According to ML-r²SCAN+rVV10, CuAlSiTe4 in I-4 (for T = 300 K) has a percentage contribution of four-phonon processes to the scattering of heat-carrying phonons of 8.8.
According to ML-r²SCAN, Li5LaSe4 in Pmmn (for T = 300 K) has a percentage contribution of four-phonon processes to the scattering of heat-carrying phonons of 12.4.
According to ML-r²SCAN+U, Ca2Fe2S5 in Pnma (for T = 300 K) has a percentage contribution of four-phonon processes to the scattering of heat-carrying phonons of 8.4.
According to ML-r²SCAN, Na2PdO2 in Immm (for T = 300 K) has a percentage contribution of four-phonon processes to the scattering of heat-carrying phonons of 11.9.
At the ML-r²SCAN level, NaYSiSe4 in P21 (at 300 K) shows a percentage contribution of four-phonon processes to the scattering of heat-carrying phonons of 16.0.
According to ML-r²SCAN+rVV10, ordered ZnTe0.2Se0.8 in I-4 (for T = 300 K) has a percentage contribution of four-phonon processes to the scattering of heat-carrying phonons of 13.2.
According to ML-r²SCAN+rVV10, Sn3CaS4 in P4/mmm (for T = 300 K) has a percentage contribution of four-phonon processes to the scattering of heat-carrying phonons of 21.3.
According to ML-r²SCAN+U, ordered Ca0.25Sr0.75O in Pm-3n (for T = 300 K) has a percentage contribution of four-phonon processes to the scattering of heat-carrying phonons of 15.9.
At the ML-r²SCAN level, BaSnOsO6 in P-31c (for T = 300 K) shows a percentage contribution of four-phonon processes to the scattering of heat-carrying phonons of 6.6.
According to ML-r²SCAN, SrZnS2 in Cmc21 (for T = 300 K) has a percentage contribution of four-phonon processes to the scattering of heat-carrying phonons of 13.0.
At the ML-r²SCAN+rVV10 level, AgIn2AsTe2 in Cmc21 (for T = 300 K) shows a percentage contribution of four-phonon processes to the scattering of heat-carrying phonons of 29.8.
At the ML-r²SCAN+rVV10 level, RbEuAsS3 in P21/c (for T = 300 K) shows a percentage contribution of four-phonon processes to the scattering of heat-carrying phonons of 15.0.
According to ML-r²SCAN+U, SrFeH2F4 in Cm (at 300 K) has a percentage contribution of four-phonon processes to the scattering of heat-carrying phonons of 19.6.
At the ML-r²SCAN+U level, RhIn2ClO6 in R3 (for T = 300 K) shows a percentage contribution of four-phonon processes to the scattering of heat-carrying phonons of 6.5.
According to ML-r²SCAN+rVV10, Ca3Zn3Te2O4 in P-3m1 (for T = 300 K) has a percentage contribution of four-phonon processes to the scattering of heat-carrying phonons of 9.0.
At the ML-r²SCAN+U level, Tl2Os6VCl18 in R-3 (for T = 300 K) shows a percentage contribution of four-phonon processes to the scattering of heat-carrying phonons of 17.3.
At the ML-r²SCAN+rVV10 level, MnNCl in R-3m (for T = 300 K) shows a percentage contribution of four-phonon processes to the scattering of heat-carrying phonons of 4.90.
According to ML-r²SCAN, Sr2WS5 in C2 (for T = 300 K) has a percentage contribution of four-phonon processes to the scattering of heat-carrying phonons of 12.8.
According to ML-r²SCAN+rVV10, Na3VGa3AsSe7 in P63/m (for T = 300 K) has a percentage contribution of four-phonon processes to the scattering of heat-carrying phonons of 18.4.
At the ML-r²SCAN+U level, Sr2FeAuO6 in C2/m (for T = 300 K) shows a percentage contribution of four-phonon processes to the scattering of heat-carrying phonons of 15.3.
At the ML-r²SCAN level, CaMg3(P2O7)2 in P21/c (for T = 300 K) shows a percentage contribution of four-phonon processes to the scattering of heat-carrying phonons of 7.7.
According to ML-r²SCAN, NbAg3Mo6Ir2O24 in C2/c (for T = 300 K) has a percentage contribution of four-phonon processes to the scattering of heat-carrying phonons of 15.5.
According to ML-r²SCAN, Li2VO2(PO4) in Pna21 (at 300 K) has a percentage contribution of four-phonon processes to the scattering of heat-carrying phonons of 13.5.
According to ML-r²SCAN, cesium metaarsenite in I41/a (for T = 300 K) has a percentage contribution of four-phonon processes to the scattering of heat-carrying phonons of 20.6.
At the ML-r²SCAN+U+rVV10 level, LaO2 in P63mc (for T = 300 K) shows a percentage contribution of four-phonon processes to the scattering of heat-carrying phonons of 9.1.
According to ML-r²SCAN, Rb2LiAsO4 in Cmc21 (for T = 300 K) has a percentage contribution of four-phonon processes to the scattering of heat-carrying phonons of 22.6.
At the ML-r²SCAN+U level, SbMnO3 in C2/c (for T = 300 K) shows a percentage contribution of four-phonon processes to the scattering of heat-carrying phonons of 8.7.
At the ML-r²SCAN level, KLiS in P4/nmm (at 300 K) shows a percentage contribution of four-phonon processes to the scattering of heat-carrying phonons of 12.5.
According to ML-r²SCAN+rVV10, Li2SnCl6 in P-31m (for T = 300 K) has a percentage contribution of four-phonon processes to the scattering of heat-carrying phonons of 11.4.
At the ML-r²SCAN level, KNd2NbO6 in P21/c (for T = 300 K) shows a percentage contribution of four-phonon processes to the scattering of heat-carrying phonons of 7.5.
At the ML-r²SCAN level, Mg2Ca(BO3)2 in C2/m (at 300 K) shows a percentage contribution of four-phonon processes to the scattering of heat-carrying phonons of 11.8.
According to ML-r²SCAN, Li3V3MoO11 in P-1 (for T = 300 K) has a percentage contribution of four-phonon processes to the scattering of heat-carrying phonons of 12.3.